Estimates from a network trained on simulations for possibly hypothetical materials

Compound  Method  Electron barrier [eV]
film of Ir (001) on GaN (10−10)  ML-r²SCAN+rVV10 with HSE06 band edges  1.7
film of Mo (110) on SnO2 (100)  ML-r²SCAN+rVV10 with HSE06 band edges  -0.5
film of CuPd (110) on AlN (11−20)  ML-r²SCAN+rVV10 with HSE06 band edges  3.3
Ag(001) on Zr-ended CaZrO3(010) (orthorhombic perovskite structure)  ML-r²SCAN+rVV10 with HSE06 band edges  2.2
film of TiN (001) on B2O3 (01−11)  ML-r²SCAN+rVV10 with HSE06 band edges  1.9
film of Al (111) on ZnWO4 (010)  ML-r²SCAN+rVV10 with HSE06 band edges  0.3
V(110) on TeO2(100) (paratellurite structure)  ML-r²SCAN+rVV10 with HSE06 band edges  1.7
Cu(001) on NaF(001) (rock salt structure)  ML-r²SCAN+rVV10 with HSE06 band edges  4.0
film of CuAu (101) on ZnO (10−10)  ML-r²SCAN+rVV10 with HSE06 band edges  0.4
CuAu(101) on ThO2(110) (fluorite structure)  ML-r²SCAN+rVV10 with HSE06 band edges  3.6
film of Ru (0001) on MgGa2O4 (001)  ML-r²SCAN+rVV10 with HSE06 band edges  1.6
film of Re (0001) on tetragonal zirconia-structured HfO2 (001)  ML-r²SCAN+rVV10 with HSE06 band edges  2.0
film of W (110) on Ta2O5 (110)  ML-r²SCAN+rVV10 with HSE06 band edges  1.0
film of Sb (0001) on CuAlO2 (01−12)  ML-r²SCAN+rVV10 with HSE06 band edges  1.9
film of Cu (111) on Sn-terminated CaSnO3 (010)  ML-r²SCAN+rVV10 with HSE06 band edges  1.4
film of Hf (0001) on rutile-structured SiO2 (110)  ML-r²SCAN+rVV10 with HSE06 band edges  3.3